ML estimates for real and hypothetical materials (not calculations).

ML-r²SCAN predicts that Sr2FeIr3Si4 (P-4m2) has a magnon bandwidth of 156 meV.

ML-r²SCAN+rVV10 predicts that Ba₃LaScS₆ (R3̄c, rhombohedral) has a mean phonon frequency of 167 cm-1.

ML-r²SCAN predicts that MnTa₂Te₄ (C2/m, monoclinic) has a magnetic moment of 0.00 μB/atom.

ML-HSE gives tantalum oxydichloride (C2, monoclinic) an electronic polarisability of 11 Å³ per formula unit.

ML-r²SCAN predicts that WBe2C2 (P63/mmc) has an absorption of a small sphere in water (400 to 700 nm) of 6.7 μm²/μm³.

ML-r²SCAN gives Al3LaO6 (R-3) a hole mass (in the ab plane) of 2.7 m_e.

ML-r²SCAN predicts that CaRu₄Al₃ (R3̄m, rhombohedral) has a reflectance (550 nm) of 47 %.

ML-r²SCAN+U gives CaNiTeO₆ (C2, monoclinic) a predicted band gap with spin-orbit coupling of 1.8 eV.

ML-r²SCAN+rVV10 predicts that Y₄Zr₈Co₃B₉ (Pmmm, orthorhombic) has a magnetic moment of 0.00 μB/atom.

ML-r²SCAN predicts that Zn₂SiF₈ (Immm, orthorhombic) (at 300 K) has a median lifetime (heat carriers) of 3.7 ps.

ML-r²SCAN+rVV10 with HSE06 band edges predicts that a TbN(100)/CdTe(110) junction (remark: 4f levels left out) has a conduction offset (film less substrate) of -0.2 eV.

ML-r²SCAN+rVV10 predicts that RbBaBSe₃ (C2/m, monoclinic) has a predicted least direct gap of 2.2 eV.

ML-r²SCAN gives ZrAs₂O₅ (I4̄2d, tetragonal) a reflectance below the gap of 0.11.

ML-r²SCAN predicts that Na2U2SiO8I2 (I41/amd) has a predicted least direct gap with spin-orbit coupling of 1.1 eV.

ML-r²SCAN gives ZrBiBHRu₃ (P4/mmm, tetragonal) a volume of 14 Å³/atom.

ML-r²SCAN predicts that CaFe₁₀CuGe₂Ir₆ (I4̄m2, tetragonal) has a log moment slope with log volume of 0.6.